Estimated by a model fitted to DFT

{"formula": "Fm-3m TiC(100) on I4/mcm V5Si3(100)", "xc": "estimated r²SCAN+rVV10", "work of separation [J/m²]": 3.5}
{"formula": "Pnma YCuS2(100) on I41/a CaWO4(101)", "xc": "estimated r²SCAN+rVV10", "work of separation [J/m²]": 0.7}
{"formula": "I4/mmm La2BiO2(101) on Fm-3m CaF2(110)", "xc": "estimated r²SCAN+rVV10", "remark": "this method failed a lab check: work of separation", "work of separation [J/m²]": 1}
{"formula": "R-3 CaPtF6(01-12) on R-3c NaNO3(10-11)", "xc": "estimated r²SCAN+rVV10", "work of separation [J/m²]": 0.5}
{"formula": "Im-3m Ta(100) on R-3m TlBiTe2(0001)", "xc": "estimated r²SCAN+rVV10", "remark": "this method failed a lab check: work of separation", "work of separation [J/m²]": 2.1}
{"formula": "Li2Te(111) (Fm-3m) with a La2O3(0001) (P-3m1) overlayer", "xc": "estimated r²SCAN+rVV10", "work of separation [J/m²]": 0.7}
{"formula": "P4132 Nb3Al2C(110) on Fm-3m PbS(110)", "xc": "estimated r²SCAN+rVV10", "remark": "this method failed a lab check: work of separation", "work of separation [J/m²]": 1.9}
{"formula": "F-43m ZrCoBi(110) on Pm-3m TlBr(110)", "xc": "estimated r²SCAN+rVV10", "work of separation [J/m²]": 1.1}
{"formula": "Pm-3m AuZn(110) on R-3m MgCN2(01-12)", "xc": "estimated r²SCAN+rVV10", "remark": "this method failed a lab check: work of separation", "work of separation [J/m²]": 0.6}
{"formula": "Zr3Al3C5(0001) (P63/mmc) with a Pt(111) (Fm-3m) overlayer", "xc": "estimated r²SCAN+rVV10", "work of separation [J/m²]": 4.4}
{"formula": "Mo(110)–MoB2(01−12) interface", "xc": "estimated r²SCAN+rVV10", "remark": "this method has passed no lab check, and failed one on pairs that react", "work of separation [J/m²]": 4.4}
{"formula": "MoN(11-20) (P63mc) with a Pt3Ge(101) (I4/mcm) overlayer", "xc": "estimated r²SCAN+rVV10", "work of separation [J/m²]": 3.3}
{"formula": "TaON(100) (P21/c) with a MoP(10-10) (P-6m2) overlayer", "xc": "estimated r²SCAN+rVV10", "remark": "this method failed a lab check: work of separation", "work of separation [J/m²]": 1.2}
{"formula": "TiO2(110) (P42/mnm) with a K2SiF6(111) (Fm-3m) overlayer", "xc": "estimated r²SCAN+rVV10", "work of separation [J/m²]": 0.2}
{"formula": "Cs(110) (Im-3m) with a ScRh3(100) (Pm-3m) overlayer", "xc": "estimated r²SCAN+rVV10", "work of separation [J/m²]": 1.3}
{"formula": "Pnnm Pd2B(101) on P-3m1 Ba5Ta4O15(0001)", "xc": "estimated r²SCAN+rVV10", "remark": "this method failed a lab check: work of separation", "work of separation [J/m²]": 0.8}